Machine-learning estimates, not calculations

We ran surrogate HSE06 on interstitial Al atoms in charge state +1 in rutile GeO2 and found that its diffusion barrier is 1.66 eV.